Properties predicted by machine learning for known or invented materials (not simulated directly)

With ML-HSE, we obtain for IrBr3Cl (Cc) an estimated electronic band gap of 0.40 eV. Calculations on the neutral point defect V_Hf in HfMg4N4 (R3) (Hf-rich) with ML-r²SCAN yield a defect formation energy of 10.06 eV. With ML-r²SCAN, we obtain for the (001) face of Ga3PdSr3 (C2/m) a surface energy σ of 0.57 J m-2. With ML-r2SCAN with HSE06 band edges, we obtain for the point defect V_O in Cu2ZrHf3O10 (P-1) (at the allowed chemical potentials that minimize its formation energy) (remark: further charges may be stable) an E_form (EF at midgap) of 1.73 eV. Calculations on YF3(010) with a Nb(110) overlayer with ML-r2SCAN+rVV10 (remark: this method failed a lab check) yield an interfacial work of separation of 0.65 J m-2. With ML-r2SCAN+U, we obtain for Ni2BeTeO6 (P2_1/c) (remark: without LO-TO splitting) a highest optical phonon frequency at Γ of 858 cm^-1. With ML-HSE, we obtain for the point defect V_O in silver bismuth tungstate (P-3m1) (remark: further charges may be stable) a (-1/0) acceptor level above the valence band of 3.46 eV. Calculations on AgGe3Pb14 (Cm) with ML-r²SCAN yield a ΔHf of 0.08 eV per atom. Calculations on Mo2KO4Br5 (P-1) (temperature: 300) with ML-r2SCAN+rVV10 yield a lattice contribution to the thermal conductivity at room temperature (directional average, single isotope per element, r2SCAN + BTE) of 0.65 W/mK. Calculations on Te60Ga21As19 glass with ML-r2SCAN+D3 (remark: a learned potential made the glass) yield a formation energy E_f of -0.08 eV per atom. Calculations on Ta88Te12 glass with ML-r²SCAN (remark: a learned potential made the glass; the modulus is about 15% above a fully relaxed glass's) yield an elastic modulus of 121 GPa. Calculations on Th6Ca3Li2Ba3O19 (P-1) (temperature: 300 K) with ML-r2SCAN+U yield a phonon thermal conductivity of the isotopically pure crystal of 1.79 W/mK. Calculations on SrNa2GeS4 (P-1) with ML-r²SCAN yield an average linear thermal expansivity at room temperature of 24.7 ×10⁻⁶ K⁻¹. Calculations on CrMn2CaBa4O12 (R3m) with ML-r2SCAN+U yield a CBM effective mass of 20.6 m₀. Calculations on Pd4P3 (I-43d) with ML-r²SCAN yield a ħω_p of 3.88 eV. Calculations on Na5PS4Cl2 (Amm2) with ML-HSE yield an estimated electronic band gap of 3.84 eV. With ML-r2SCAN+U, we obtain for the (110) face of GeMoO4 (P2/c) a surface energy σ of 1.10 J m-2. With ML-r²SCAN, we obtain for RhBi7Y8O24 (Cc) an average linear thermal expansivity at room temperature of 7.2 ×10⁻⁶ K⁻¹. With ML-r2SCAN+D3, we obtain for As37Se27Te21Sn15 glass (remark: a learned potential made the glass) an estimated Eg (without band tails) of 1.20 eV. Calculations on PdSnNiLa (I4mm) with ML-r²SCAN yield an estimated electronic band gap of 0.00 eV. With ML-r2SCAN with HSE06's shift, we obtain for Ge0.58Ba0.26B0.16O1.25N0.27 glass (remark: a learned potential made the glass; this method failed a lab check) an estimated Tauc gap energy ET of 4.10 eV. With an ML model of a dielectric-dependent hybrid+SOC, we obtain for the interface of La0.5Bi0.5Al0.25Sc0.75O3 with NaNbO3, (001) orientation, at the in-plane lattice constant of NaTaO3 (remark: this method failed a lab check) a VBO (first layer − the second layer) of 0.97 eV. With ML-r2SCAN+rVV10, we obtain for GeO2–Ga2O3–ZnO–SnO2 glass (73.2 mol% GeO2, 9.3 mol% Ga2O3, 13.1 mol% ZnO, 4.4 mol% SnO2) (remark: a learned potential made the glass) a ΔEf of -1.73 eV per atom. Calculations on the (0001) surface of Bi4InSe7 (P-3m1) with ML-RPBE yield a RPBE adsorption energy of OH of 1.07 eV. Calculations on a neutral Cl vacancy in C2H6ClCuAs7 (P21/c) (Cl-rich) with ML-r2SCAN+rVV10 yield a defect formation energy of 2.81 eV. Calculations on AlCsSiO4 (P31c) with ML-HSE yield a ΔHf of -2.89 eV per atom. Calculations on Co2BeTi8N3O2 (R-3m) with ML-r²SCAN yield a ħω_p of 2.28 eV. Calculations on Al0.5625Ga0.4375P0.6875Sb0.3125/Hg0.3125Zn0.6875S0.6875Se0.3125 on AlAs(001) with ML-HSE06+SOC (remark: this method failed a lab check) yield a CBO (second layer − the first layer) of -0.71 eV. Calculations on strontium dialuminate (P1) with ML-r²SCAN yield a static k value of 8.8. Calculations on NbFe3Ge9Os12 (Imm2) with ML-r²SCAN yield a ħω_p of 2.20 eV. Calculations on AuMoS2 (R-3m) with ML-r²SCAN yield a rigidity modulus of 38.3 GPa. With ML-r2SCAN+rVV10, we obtain for Bi2Te3(0001) [R-3m] deposited on RbTbS2(10-14) [R-3m] (remark: this method failed a lab check) an interfacial work of separation of 0.30 J m-2.